Task: estimate the ML-r²SCAN result for Ba4Zr18ZnPd6Au3 (P-42m).
Answer: shear modulus G 27.9 GPa

Task: estimate the ML-GGA-PBEsol result for SnPF (P41).
Answer: shear modulus G 14.3 GPa

Q: What does ML-r2SCAN+rVV10 give for ScLa3N2 (I4mm)?
A: The shear modulus G is 33.5 GPa.

Q: What does ML-r²SCAN give for Nb2VMo3 (P4/mmm)?
A: The shear modulus G is 67 GPa.

Task: estimate the ML-r²SCAN result for ReSiIr2 (Cmcm).
Answer: shear modulus G 130 GPa

Task: estimate the ML-r²SCAN result for CaAu3Al (Pa-3).
Answer: shear modulus G 25.8 GPa

Task: estimate the ML-r²SCAN result for CsRb2Ca2F7 (I4/mmm).
Answer: shear modulus G 21.3 GPa

Q: What does ML-r²SCAN give for Ag5CuF8 (I-4)?
A: The shear modulus G is 10.4 GPa.

Task: estimate the ML-r2SCAN+rVV10 result for Se3RuPd4Cd4In4 (Fm-3m).
Answer: shear modulus G 26.8 GPa

Task: estimate the ML-r2SCAN+rVV10 result for ScSn3Bi5 (P-6m2).
Answer: shear modulus G 13.8 GPa

Task: estimate the ML-r2SCAN+rVV10 result for Li5YS4 (Immm).
Answer: shear modulus G 33.5 GPa

Task: estimate the ML-r2SCAN+U result for CrTi2O6 (I41md).
Answer: shear modulus G 111 GPa